Calculated results with some random noise added

Q: What does approximate HSE06 give for C at a site normally held by O immediately neighbouring P at a site normally held by Si in α-quartz SiO2 (remark: the host may rearrange around C_O–P_Si(+3); C_O–P_Si(+3) may not be converged)?
A: The location of ε(+3/+1) above the valence band edge is 1.45 eV.

Q: What does approximate HSE06 give for Cl on Te's site next to Cl on Te's site in zinc-blende CdTe?
A: The binding energy (positive if they attract) (Cl_Te(+1) + Cl_Te(+1) → Cl_Te–Cl_Te(+2)) is -0.19 eV.

Q: What does approximate HSE06 give for a vacancy left by a missing Hf atom paired with F on the O sublattice at nearest-neighbour distance in hafnon (HfSiO4) (remark: the host may rearrange around F_O–v_Hf(+1))?
A: The transition level above valence band (+1/-1) is 1.37 eV.

Task: estimate the approximate HSE06 result for the Mg_Hf-Si_Hf pair in HfO2 [Pca21] (remark: some electrons of Mg_Hf–Si_Hf(-4) may be the host's own; Mg_Hf–Si_Hf(-4) may not be converged).
Answer: E(-3/-4) − E_VBM 5.6 eV

Task: estimate the approximate HSE06 result for H at an interstitial site with one Al atom in place of a host Si atom as its nearest neighbour in beta-Si3N4.
Answer: ε(0/-2) − E_V 4 eV

Task: estimate the approximate HSE06 result for the Ga-on-Zr substitution as a nearest neighbour of Nb on the Zr sublattice in monoclinic ZrO2 [P21/c] (remark: the host may rearrange around Ga_Zr–Nb_Zr(+2); the host may rearrange around Ga_Zr(+1)).
Answer: binding energy (positive if they attract) (Ga_Zr(+1) + Nb_Zr(+1) → Ga_Zr–Nb_Zr(+2)) 0.28 eV

Task: estimate the approximate HSE06 result for Si at a C site paired with a C vacancy in 4H-SiC (remark: Si_C–v_C can rearrange into a lower defect).
Answer: reaction energy gain for Si_C(0) + v_C(+2) → Si_C–v_C(+2) 0.39 eV

Q: What does approximate r2SCAN give for migration of interstitial Co in SrTiO3 [I4/mcm] (tetragonal, charge +2, unpaired electrons: 1) (remark: The search reached its limit of time before it had tried every likely hop, so a lower path is likelier than usual; If the spin changes on the way, to 3 unpaired electrons, the barrier in r2SCAN could be as low as 1.56 eV; If the spin changes on the way, to 3 unpaired electrons, the barrier in HSE06 could be as low as 1.48 eV)?
A: The long-range migration barrier (in all three dimensions) is 1.69 eV.

Q: What does approximate HSE06 give for a Ca atom occupying an Al site next to O replacing a N atom in wurtzite AlN [P63mc] (remark: at or just beyond a band edge in HSE06)?
A: The thermodynamic 0/-2 level above the valence band is 5.86 eV.

Q: What does approximate HSE06 give for the nearest-neighbour pair of Al at a site normally held by In and Ge on the In sublattice in cubic In2O3?
A: The pair binding energy for a Fermi level at mid-gap is 0.29 eV.

Q: What does approximate HSE06 give for the 1NN complex of Al on the Ge sublattice with a single Si atom replacing Ge in rutile GeO2?
A: The binding energy when E_F lies at the valence band's top is 0.12 eV.

Q: What does approximate HSE06 give for Nb at a site normally held by Ti and Al at a site normally held by Ti on neighbouring sites in anatase TiO2?
A: The transition level above valence band (+1/0) is 0.57 eV.